Machine-learning estimates, not calculations

BAs (F-43m), I_i(-1), zinc-blende | surrogate r2SCAN | hopping barrier for long-range diffusion 1.59 eV